Learned estimates of DFT results for real and hypothetical materials (not calculations).

A dilute Sn solute in Ba in P6/mmm was studied in ML-DFT-r2SCAN, where its ΔH_sol (elemental solute reference) equals -1.42 eV.
The (110) facet of intermetallic MgW₂Sn in No. 225 was studied in ML-RPBE, where its adsorption energy of atomic nitrogen at the GGA-RPBE level equals -1.54 eV.
Within ML-DFT-r2SCAN, the (112̄8) facet of strontium zinc silicide Sr₄Zn₃Si₅ in No. 187 is found to have an electron work function of 3.41 eV.
Within ML-r²SCAN+rVV10 with HSE06 band edges, I41/a SrMoO4(001) on I-42d MgGeP2(110) is found to have a band offset VBM(film) − VBM(substrate) of -3.64 eV.
LaGe on Cd2SeTe(001) was studied in ML-DFT-r2SCAN, where its interfacial energy per unit area (γ_int) equals -1.16 J m-2.
The (100) facet of ZnAt₂ in No. 60 (from the bulk band edges) was studied in ML-DFT-r2SCAN, where its ionization energy equals 5.89 eV.
Within ML-DFT-r2SCAN, the (101) facet of zirconium platinum silicide ZrPtSi in No. 62 is found to have an electron work function of 3.64 eV.
Within ML-DFT-HSE06, the yttrium silver fluoride YAgF₄ in No. 62 is found to have an optical dielectric constant of 2.59.
the 1L tin diselenide/bismuth(011̄2) interface was studied in ML-r²SCAN+rVV10 with HSE06 band edges (remark: this method failed a lab check), where its electron injection barrier equals 0.12 eV.
Within ML-DFT-r2SCAN, the (201) surface of Fe4Ir3Ni in P4/mmm is found to have an electron work function of 4.75 eV.
Within ML-r²SCAN+rVV10 with HSE06 band edges, the 1L palladium diselenide/titanium nitride (100) interface (remark: this method failed a lab check) is found to have an electron injection barrier of 0.66 eV.
Within ML-DFT-r2SCAN, NbO₅As in No. 85 (evaluated at temperature T = 300 K) is found to have a phonon thermal conductivity of the isotopically pure crystal of 9.5 W/mK.
Within ML-r²SCAN+rVV10 with HSE06 band edges, monolayer PtS2 on Al(100) (remark: this method failed a lab check) is found to have an electron injection barrier of 1.09 eV.
Within ML-r²SCAN, with HSE06's ε∞, GeBVO₆ in No. 4 is found to have a static relative permittivity of 6.23.
Within ML-DFT-r2SCAN, zinc-blende table salt is found to have a predicted band-gap energy of 5.52 eV.
Within ML-DFT-r2SCAN, the germanium(001)–WNi₄ interface is found to have an interfacial energy per unit area (γ_int) of 0.50 J m-2.
chalcopyrite magnesium germanium arsenide (110) covered by monoclinic Cu₂SiSe₃(010) was studied in ML-r²SCAN+rVV10 with HSE06 band edges, where its band offset VBM(film) − VBM(substrate) equals 0.17 eV.
AlAsSb (Sb content 50%)/GaAsSb (Sb content 81.25%) on a (001) ZnTe substrate was studied in ML-HSE06 with spin–orbit coupling (remark: this method failed a lab check), where its band offset VBM(first layer) − VBM(second layer) equals -0.60 eV.
Mg on Cu's site in Cu2SiSe3 in Cc was studied in ML-DFT-HSE06 (remark: further charges may be stable), where its (+/0) defect level above the top of the valence band equals 1.36 eV.
The (112) facet of BaGeSb₂ in No. 62 was studied in ML-r²SCAN+rVV10, where its specific surface energy equals 0.52 J m-2.
Within ML-DFT-r2SCAN, Na5PrTc2H22 in P21 (at 300 K) is found to have a phonon thermal conductivity of the isotopically pure crystal of 1.24 W/mK.
Within ML-DFT-r2SCAN, FeP3N6 in Fdd2 (temperature: 300) is found to have a direction-averaged phonon thermal conductivity of the isotopically pure crystal at room temperature from the Boltzmann transport equation with r2SCAN of 18.1 W/mK.
strontium orthostannate (Sr₂SnO₄) in No. 139 was studied in ML-DFT-r2SCAN, where its predicted band-gap energy equals 3.57 eV.
The (100) surface of MgCdAs4 in F222 was studied in ML-r²SCAN+rVV10, where its ionization energy equals 4.84 eV.